Crystal & Space group & Case & Theory & Remark & Result \\
\hline
orthorhombic Ba$_2$MnSb$_2$ & Ibam & Mn$_{\mathrm{Sb}}$ defect & ML-r2SCAN+rVV10 with HSE06 band edges & further charges may be stable & transition level above valence band (0/-1) 0.78 eV \\
amorphous Ga$_2$O$_3$-B$_2$O$_3$-TiO$_2$ (molar ratio 52.4:38.1:9.5) & - & - & ML-r2SCAN+rVV10 & a learned potential made the glass & density 3.87 g/cm³ \\
monoclinic Ag$_2$CdSiSSe$_3$ & Cm & - & ML-HSE06 & - & electronic permittivity 6.23 \\
amorphous Si$_{0.53}$Ca$_{0.47}$O$_{0.9}$N$_{0.42}$ & - & - & ML-r2SCAN & a learned potential made the glass & static dielectric constant 10.5 \\
Al(110)/1L-BiOCl & - & - & ML-r2SCAN+rVV10 with HSE06 band edges & this method failed a lab check & electron barrier -0.41 eV \\
Ag(111) on ReB2(10−10) (rhenium diboride structure) & - & - & ML-r2SCAN+rVV10 & this method failed a lab check & work of separation 2.74 J/m² \\
tetragonal YAm$_3$Cr$_2$O$_8$ & I4/mmm & - & ML-r2SCAN+U & - & energy of formation -3.03 eV per atom \\
monoclinic AgMgInTe$_3$ & Cm & - & ML-r2SCAN & - & electronic permittivity by r2SCAN 7.53 \\
orthorhombic boron oxide (B$_2$O$_3$) & Pbcn & Yb$_{\mathrm{B}}$ defect, growth conditions giving the lowest defect formation energy & ML-r2SCAN with HSE06 band edges & further charges may be stable & formation energy with Fermi level in mid gap 3.52 eV \\
K2Rb2CaBeO4 & Pc & - & ML-r2SCAN & - & shear modulus 14.9 GPa \\
Zn3Ga7Co14SnGe7 & R-3m & (11-26) surface & ML-RPBE & - & adsorption energy of N by RPBE 0.17 eV \\
KAl3Ge2O9 & P63/mmc & at 300 K & ML-r2SCAN & - & isotopically pure lattice thermal conductivity 7.5 W/(m K) \\
trigonal Ca$_2$Mn$_3$V$_8$Pd$_3$O$_{24}$ & P3 & - & ML-r2SCAN+U & without LO-TO splitting & top optical phonon 772 cm⁻¹ \\
triclinic C$_{12}$H$_{12}$CdCl$_2$N$_2$O$_2$ & P-1 & Va$_{\mathrm{C}}$ defect & ML-r2SCAN+rVV10 with HSE06 band edges & further charges may be stable & transition level above valence band (+1/0) 0.22 eV \\
orthorhombic MnFe$_2$In$_3$O$_9$ & Cmcm & - & ML-r2SCAN+U & - & hole mass 4.1 m_e \\
tetragonal CaAuNi$_2$Ga & I-4m2 & - & ML-r2SCAN & - & plasma frequency 4.73 eV \\